Task: estimate the ML-r2SCAN result for Hf9Mn4Al4Pt3 in Immm, No. 71.
Answer: B0 137 GPa

Task: estimate the ML-r2SCAN result for amorphous Zr72Co20Al8 (remark: a learned potential made the glass; the modulus is about 15% above a fully relaxed glass's).
Answer: Young's modulus E 77 GPa

Task: estimate the ML-r2SCAN result for amorphous Mg39Mo29Ni32 (remark: a learned potential made the glass).
Answer: density ρ 5.92 g/cm3

Task: estimate the ML-r2SCAN+rVV10 with HSE06 band edges result for the Hf(10-11)/CaO(100) interface (remark: this method failed a lab check).
Answer: Schottky barrier Φn 0.75 eV